Estimates, from a fitted model

ML-estimated Debye temperature Θ_D [K]
Ti2GaC3Mo2: 600
NiGe3N: 350
CoAg2S2: 210
Hf4Pd2O: 180
MgPdBi: 220
LaCo2B2C: 490
Na0.99Pt0.01MnSb: 220
Zr5Ti2: 280
Al5FeCuMnCoPd: 430
Rb4Hf3Te14: 160
Sr2Zr2CoAuF18: 260
Pt0.46Ag0.54: 260
LuSi2Pd5: 280
Co0.9Mn0.1: 440
Gd4Te7Sn: 200
Lu5Ga2O: 250
LaZn4Sb12: 230
Y2Ir2S7: 310
Sc0.94Cu0.06Fe2: 420
Ba2MoN3 (P-1): 280
Ca2Cd2AgSb3: 210
TaReSn: 250
Fe(SbSe2)2: 180
Mn2Ge0.3As0.7: 320
ZrSbGe: 370
Mn0.95Ti0.05CuSn: 290
TaFe2Te2 (Pnma): 200
In4Ga2S9: 250
Y0.01Mg2.99Bi1.31Sb0.69: 190
TbCrSi3: 410
Ba2Zr4O: 200
EuMg1.96Mn0.04Bi2: 200